Estimated by a model fitted to DFT

With ML-estimated HSE06, we obtain for substitutional Ag on the Si sublattice paired with interstitial Si in silicon a fixed-charge binding energy (q = +1) of 3.14 eV.
With ML-estimated HSE06, we obtain for substitutional hafnium on the lanthanum sublattice next to a W_La substitution in A-La2O3 a binding energy for all-neutral constituents of 0.84 eV.
With ML-predicted HSE06, we obtain for Ca substituting for Hf paired with an extra, interstitial N atom in m-HfO2 a binding energy with the Fermi level at the conduction band's bottom of -0.92 eV.
With ML-predicted HSE06, we obtain for a nearest-neighbor pair of Zr at a Ga site and Se on the O site in β-Ga2O3 (C2/m) a charge-neutral pair binding energy of -0.38 eV.
With ML-HSE06, we obtain for the V_Zn-K_i complex in zinc-blende ZnSe a neutral complex dissociation energy of 2.72 eV.
With ML-estimated HSE06, we obtain for a P_O substitution next to the scandium vacancy in bixbyite Sc2O3 a binding energy (positive if they attract) (P_O(+1) + v_Sc(-3) → P_O–v_Sc(-2)) of 2.37 eV.
Calculations on a single Ni interstitial adjacent to substitutional B on the Be site in wurtzite BeO with estimated HSE06 yield a binding energy, neutral complex from neutral partners of 1.77 eV.
With ML-estimated HSE06, we obtain for a potassium interstitial beside substitutional fluorine on the oxygen sublattice in alpha-quartz SiO2 (P3221) a pair binding energy for a Fermi level at the valence band's top of -0.86 eV.
With estimated HSE06, we obtain for C at an interstitial site with one As atom in place of a host Al atom as its nearest neighbour in alpha-Al2O3 a stabilization energy of the pair in As_Al(+2) + C_i(+2) → As_Al–C_i(+4) of -1.06 eV.
With ML-estimated HSE06, we obtain for S substituting for O immediately neighbouring Be substituting for Ti in rutile TiO2 an association energy for Be_Ti(-2) + S_O(+6) → Be_Ti–S_O(+4) of 2.53 eV.
Calculations on an O vacancy beside a Sc atom occupying a Ge site in α-quartz GeO2 (P3121) with ML-estimated HSE06 yield a binding energy with pair and constituents neutral of 1.95 eV.
Calculations on a complex of a Li_Zn substitution and substitutional titanium on the zinc sublattice in wurtzite ZnO (P63mc) with ML-predicted HSE06 yield a Fermi-level-dependent binding energy at mid-gap of 1.12 eV.